Neural-network predictions for possibly hypothetical materials:

the Si(111)–Zr2Ga interface was studied in ML-DFT-r2SCAN, where its interfacial energy equals -0.19 J/m^2.

Within ML-DFT-r2SCAN, Co3Al2B4 (#71) is found to have a formation enthalpy of -0.23 eV/atom.

P6422 TaSi2(10-10) on P63/mmc LiO(0001) was studied in ML-r²SCAN+rVV10 (remark: this method failed a lab check), where its interface separation energy equals 5.33 J/m^2.

LaCuZn3 (#194) was studied in ML-DFT-r2SCAN, where its plasma frequency equals 3.88 eV.